Output of a DFT surrogate for possibly hypothetical materials

[ML-DD-RSH-CAM with spin-orbit coupling] NaBSi4N4 [P-43m, No. 215]: estimated band gap = 3.2 eV
[ML-HSE06+D3] MgTl2Se4 [I-4]: estimated band gap = 1.4 eV
[ML-DFT-HSE06] Cr3Te2O15 [Cc, No. 9]: estimated band gap = 3.1 eV
[ML-DFT-HSE06] HfAu4Zn2 [R-3m]: estimated band gap = 0.0 eV